Neural-network predictions for materials that may not exist (not simulated directly)

| Compound | Space group | Case | Functional | Remark | Result |
|---|---|---|---|---|---|
| Ga2Pd8S | C2/m | - | ML-r²SCAN | - | shear modulus 34.3 GPa |
| BaLiAs | P-6m2 | Se_As | ML-HSE | further charges may be stable | transition level above valence band (0/-1) 1.53 eV |
| HoEuO4(001) surface | Cm | - | ML-r²SCAN | - | surface energy 0.96 J/m2 |
| Sc2GaO4 | C2/m | (100) surface, from the bulk band edges | ML-HSE | - | ionization potential 6.58 eV |
| non-crystalline Si0.72Zn0.28O1.72 | - | - | ML-r²SCAN | a learned potential made the glass | static dielectric constant 5.40 |
| InCoF6 | P-1 | - | ML-r²SCAN+U | - | hole mass 7.5 m_e |
| ZrTe2S6 | C2/m | neutral S vacancy, S-rich | ML-r²SCAN | - | formation energy 0.95 eV |
| LiPr2Si2N4F3(24-1) surface | C2/c | - | ML-r²SCAN | 4f levels left out | ionization potential 4.81 eV |
| amorphous As22Ge15Sb63 | - | - | ML-r²SCAN with HSE06's shift | a learned potential made the glass; this method failed a lab check | estimated Tauc gap 0.27 eV |
| ML TiS3/Ni(110) interface | - | - | ML-r²SCAN+rVV10 with HSE06 band edges | this method failed a lab check | electron barrier 0.24 eV |
| non-crystalline Ta0.65Zr0.35O2.325 | - | - | ML-r²SCAN with HSE06's shift | a learned potential made the glass; this method failed a lab check | estimated Tauc gap 4.74 eV |
| Ga2Ag2SeS3 | C2 | Si_S | an ML model of the study of a defect (r²SCAN, against HSE06's band edges) | further charges may be stable | defect's formation energy in mid-gap, under the growth that favours it 3.02 eV |
| amorphous Ir69Si19Ta12 oxide | - | - | ML-r²SCAN with HSE06's shift | a learned potential made the glass; this method failed a lab check | estimated Tauc gap 3.88 eV |
| Sr2HfO4 | P4322 | F on O's site | ML-HSE | further charges may be stable | transition level above valence band (+1/0) 5.18 eV |
| Sr2TeO4 | Pnma | - | ML-r²SCAN+U | without LO-TO splitting | highest zone-center phonon 753 cm-1 |
| OsCa4N4 | P-1 | N vacancy migration, path: the easiest | ML-r²SCAN on a learned potential's paths | - | migration barrier 1.81 eV |
| Cu4CoCdGe4O14(100) surface | P21/c | from the bulk band edges | ML-HSE | - | ionization potential 7.40 eV |
| ScGaBi6O12 | Ia-3 | - | ML-r²SCAN | - | bulk modulus 85 GPa |
| amorphous SiO2/HfO2 with an oxide layer of 75% Na and 25% Yb | - | - | ML-r²SCAN | a learned potential made the glass; this method failed a lab check; the HfO2 is largely crystalline | threshold shift -1.336 V |
| Bi3SbSe3 | P21/m | (001) surface | ML-r²SCAN | - | surface energy 0.12 J/m2 |
| monolayer WSSe (Se side down) on Ir(110) | - | - | ML-r²SCAN+rVV10 with HSE06 band edges | this method failed a lab check | electron barrier 1.05 eV |
| Ge2AuAlF6 | P2/c | at 300 K | ML-r²SCAN | - | isotopically pure lattice thermal conductivity 1.20 W/(m K) |
| ZnPtSr | Pnma | - | ML-r²SCAN | - | estimated band gap 0.00 eV |
| In2WO6 | Pnnm | (103) surface | ML-RPBE | - | adsorption energy of S by RPBE 0.57 eV |
| PaI3(11-20) surface | P63/mcm | - | ML-r²SCAN+rVV10 | - | work function 4.05 eV |
| Mg2SrTe | Cmcm | pair of Te_Mg and Mg_Te antisite defects, charge: 0 | ML-r²SCAN | - | energy to exchange two nearby atoms 2.60 eV |
| BL VAgP2S6 | - | - | ML-r²SCAN+rVV10 | this method failed a lab check | work of separation 0.249 J/m² |
| non-crystalline Ga0.14Ge0.61Te0.25 | - | - | ML-r²SCAN+rVV10 | a learned potential made the glass | Young's modulus 58 GPa |
| Sb(0001)/BaO-terminated BaTiO3(001) (cubic perovskite type) interface | - | - | ML-r²SCAN+rVV10 with HSE06 band edges | - | electron barrier 2.47 eV |
| amorphous SiO2/HfO2 with an oxide layer of 50% B and 50% U | - | - | ML-r²SCAN | a learned potential made the glass; this method failed a lab check; the HfO2 is largely crystalline | threshold shift -0.282 V |
| largely disordered Sc3Os/amorphous HfO2 gate stack | - | - | ML-r²SCAN | a learned potential made the glass | unrelaxed work of separation 4.39 J/m² |
| amorphous Ta60Cu40 oxide | - | - | ML-r²SCAN with HSE06's shift | a learned potential made the glass; this method failed a lab check | estimated Tauc gap 4.24 eV |